Estimated by a model fitted to DFT

crystal; theory; remark; ideal work of separation [J/m²]
hexagonal niobium gallium carbide (0001)/monoclinic niobium diantimonide (10-1) interface; ML-predicted r2SCAN+rVV10; -; 2.7
tetragonal Mo3B2 (201)/cubic titanium nitride (100) interface; ML-predicted r2SCAN+rVV10; -; 2.4
hexagonal magnesium diboride (10-11)/tetragonal barium tungstate (101) interface; ML-predicted r2SCAN+rVV10; this method failed a lab check: work of separation; 0.6
titanium disilicide (010) [Cmcm]/cubic Co2MnSi (111) interface; ML-predicted r2SCAN+rVV10; -; 4.6
C15 HfMo2 (110)/rhombohedral lanthanum aluminate (10-14) interface; ML-predicted r2SCAN+rVV10; this method failed a lab check: work of separation; 2.5
bcc sodium (100)/tetragonal barium titanate (100) interface; ML-predicted r2SCAN+rVV10; this method failed a lab check: work of separation; 1.5
P63/mmc Co(0001) on I-42d CuPN2(110); ML-predicted r2SCAN+rVV10; this method failed a lab check: work of separation; 2.5
hexagonal zirconium (0001)/anti-Ruddlesden–Popper Ca4Bi2O (001) interface; ML-predicted r2SCAN+rVV10; this method failed a lab check: work of separation; 1.3
tetragonal chromium dioxide (100)/β-ThCl4 (101) interface; ML-predicted r2SCAN+rVV10; this method failed a lab check: work of separation; 0.4
F-43m CuI(110) on P63mc InN(10-10); ML-predicted r2SCAN+rVV10; -; 1.1
chalcopyrite magnesium germanium phosphide (001)/tetragonal PrSF (001) interface; ML-predicted r2SCAN+rVV10; -; 0.9
tetragonal HfSiS (001)/rhombohedral aluminum fluoride (01-12) interface; ML-predicted r2SCAN+rVV10; this method failed a lab check: work of separation; 0.5
CsCl-type YbPd (111)/cubic carbon (111) interface; ML-predicted r2SCAN+rVV10; this method failed a lab check: work of separation; 3.4
antifluorite dirhodium phosphide (100)/cubic scandium arsenide (100) interface; ML-predicted r2SCAN+rVV10; -; 3.7
titanium disilicide (010) [Fddd]/hexagonal AuSn (10-11) interface; ML-predicted r2SCAN+rVV10; -; 2
D03 LaMg3 (100)/orthorhombic hafnium pentatelluride (010) interface; ML-predicted r2SCAN+rVV10; -; 1.8